{"formula": "VBiWO7", "sg": "I213", "case": "(110) surface", "xc": "ML-r2SCAN", "surface energy [J/m2]": 0.4}
{"formula": "NiP3/diamond(111) metal-semiconductor junction", "xc": "ML-r²SCAN with HSE06 band edges", "remark": "this method failed a lab check", "electron barrier [eV]": 4.1}
{"formula": "CoZn15", "sg": "P-6m2", "xc": "ML-PBEsol", "resistivity at 300 K [μΩ cm]": 11}
{"formula": "cubic LaRh2(100)/tetragonal CdZnTe2(001) [zincblende (100)] contact", "xc": "ML-r²SCAN+rVV10 with HSE06 band edges", "remark": "this method failed a lab check", "electron barrier [eV]": 0.6}